Estimates, from a fitted model

# ML-estimated electrical resistivity [μΩ cm]; ML-estimated point of fusion [K]; ML-estimated formation enthalpy [eV atom⁻¹]; ML-estimated polycrystalline bulk modulus [GPa]; ML-estimated coefficient of linear thermal expansion [10⁻⁶ K⁻¹]
LuBi0.75Sb0.25, 28.7 2060 -0.94 62 11
V4NbSi3, 77 2334 -0.63 193 9
Ir3B, 52 1860 -0.18 339 6.8
PrCuPt3, 27.4 1744 -0.72 154 11
Mn2ZnC, 70 1367 -0.09 130 13
PrPt3Be, 29.4 1839 -0.93 159 10
PrCo4Si, 72 1535 -0.36 134 12
Zr0.48Ti0.52, 53 1736 -0.04 93 7.2
Pr3Ag2Al7, 54 1366 -0.50 78 14
GdAl1.3Si0.7 (I4_1/amd, #141), 75 1676 -0.68 83 13
Co2MnSn0.9Sb0.1, 27.7 1514 -0.18 165 11
Cr2Pt2Pb, 139 1452 -0.24 137 12
Ca5FeSn3, 156 1405 -0.59 45.8 18
Sc0.95Fe0.05, 82 1512 -0.12 59 11
Zn2HoB2C, 58 1688 -0.43 135 9
TbAlZn, 52 1381 -0.52 72 13
Li3TiBi5, 81 754 -0.35 36.6 23
EuAg5Sn, 28.8 1065 -0.24 69 19
Ti3Si0.7Ge0.3C2, 26.4 2472 -0.90 176 9
V10B (C2/m, #12), 56 1858 -0.16 183 9
Tb0.15Pr0.85Pt2B2C, 112 2103 -0.64 211 8
Na2MgGa, 24.3 631 -0.08 21.6 38
VFe3, 40.7 1595 -0.04 168 12
La11Ge9Pd4, 236 1627 -0.99 74 13
BOs3, 49.8 2360 -0.07 389 6.3
Pd3Si0.97P0.03, 54 1500 -0.61 182 13
Fe3NaN, 179 1204 -0.10 118 16
Sr2Ge2.25P0.75Pd3, 79 1374 -0.80 81 15
NaAl0.95Ga0.05Ge, 1194 984 -0.28 38.3 24
Ru3BZn, 39.1 1700 -0.18 245 8
Dy4PdAl (F-43m, #216), 124 1267 -0.52 64 13
Ca0.4Sr0.6, 17.1 949 -0.04 14.4 22